Estimates for ideal, clean interfaces

F-43m AlAs(110) on Fm-3m Rb2TeCl6(110) was studied in ML-estimated r2SCAN+rVV10, where its work of separation equals 0.8 J/m².
Au(110) (Fm3̄m) on top of RbErS₂(0001) (R3̄m) was studied in ML-estimated r2SCAN+rVV10 (remark: this method failed a lab check: work of separation), where its work of separation equals 0.4 J/m².
Pd₃B(001) (Pnma) on top of Cs(110) (Im3̄m) was studied in ML-estimated r2SCAN+rVV10, where its work of separation equals 1.2 J/m².
Within ML-estimated r2SCAN+rVV10, Pnma P2O5(100) on P41212 SiO2(001) is found to have a work of separation of 0.8 J/m².